Estimates, from a fitted model

For each compound: ML-estimated bandgap [eV]; ML-estimated bulk modulus [GPa]
Tl2MgSiSe4 = 1.8, 28.0
NaTePO4 = 4.0, 38.3
MgGeAs2 = 1.5, 63
MgSe0.06S0.94 = 5.1, 75
Mg0.8Cd0.2S = 4.0, 59
Er0.5Nd0.5ZnO3 = 3.8, 151
Al4SiO4 = 3.6, 114
Lu3HO4 = 4.8, 141
MgRbBO3 = 6.1, 58
CdSrTe2O6 = 3.7, 44.3
Rb3Tm2Cu4Br3.9Cl9.1 = 3.5, 18.1
Li2CoSn2.85Ge0.15S8 (No. 227) = 1.3, 54
PrV2YO8 = 3.4, 118
NaInTeSe (Fm-3m) = 2.0, 27.7
WNa6N4 = 2.4, 50.0
Ge0.5TePb0.5 = 0.49, 31.2
Bi0.8Dy0.2PO4 = 4.1, 73
I0.92Cl0.08 = 1.3, 8.1
LiBiSe2 = 0.21, 40.4
Ag2ZnGeSe4 = 1.6, 51
Li0.8GaAg0.2Se2 = 2.5, 41.5
Tl4Cd0.8Zn0.2I6 (No. 128) = 2.8, 15.4
Ba2P4Te3O18 (No. 15) = 4.6, 46.5
CsSi5BiO12 = 4.6, 64
Te0.95Se0.05 = 0.36, 20.1
Na2SeBr6 = 2.2, 16.2
As1.25P3.75O9 = 5.1, 21.0
Ni0.99Fe0.01S = 0.31, 110
PbYOS = 1.6, 72
PbLiB5O9 = 4.1, 64
AlLaS3 = 2.9, 81
K2RbErCl6 = 6.6, 16.9